Surrogate-model predictions

Compound & Functional & Remark & Ideal work of separation [J/m²] \\
\hline
P6/mmm NdGa2(0001) on P63/mmc Re(0001) & ML-r2SCAN+rVV10 & - & 3.61 \\
P6/mmm LaCu2(0001) on Pnma GeSe(001) & ML-r2SCAN+rVV10 & this method failed a lab check: work of separation & 1.8 \\
I4/mcm Mo$_5$Si$_3$ (100)/Im-3m Nb (110) & ML-r2SCAN+rVV10 & - & 4.79 \\
Im-3m Ra (110)/Pnma HfSi (001) & ML-r2SCAN+rVV10 & - & 1.23 \\
Pm-3m LaZn (110)/Im-3m Ir$_3$Ge$_7$ (110) & ML-r2SCAN+rVV10 & - & 2.65 \\
I-4 ZnGa2Se4(100) on Pnma YFeO3(001) & ML-r2SCAN+rVV10 & - & 0.48 \\
Pm-3m ScAl$_3$ (110)/Fd-3m MgAl$_2$O$_4$ (110) & ML-r2SCAN+rVV10 & this method failed a lab check: work of separation & 1.68 \\
P-6m2 MoC(11-20) on P6/mmm YSi2(10-11) & ML-r2SCAN+rVV10 & - & 2.81 \\
Au(001) on NaTaO3(120) (orthorhombic perovskite structure) & ML-r2SCAN+rVV10 & this method failed a lab check: a work of adhesion's change between two substrates & 0.59 \\
Pnma Sr3SiO(010) on Cmcm CaSO4(010) & ML-r2SCAN+rVV10 & - & 0.94 \\
Fd-3m Ag2MoO4(110) on P-4m2 CdZnTe2(112) [zincblende (110)] & ML-r2SCAN+rVV10 & - & 0.81 \\
I4/mcm Ni2B(211) on P63/mmc Ho(0001) & ML-r2SCAN+rVV10 & - & 4.07 \\
Im-3m V (110)/P-3m1 MgCl$_2$ (0001) & ML-r2SCAN+rVV10 & this method failed a lab check: work of separation & 0.2 \\
I4/m Zr$_5$Te$_4$ (110)/Pnma PbBr$_2$ (101) & ML-r2SCAN+rVV10 & this method failed a lab check: work of separation & 0.55 \\
I4/m Nb$_5$Se$_4$ (110)/R-3m LaCuO$_2$ (01-12) & ML-r2SCAN+rVV10 & this method failed a lab check: work of separation & 0.81 \\
P6$_3$/mmc Ti$_3$SiC$_2$ (0001)/Fm-3m PbTe (100) & ML-r2SCAN+rVV10 & this method failed a lab check: work of separation & 2.56 \\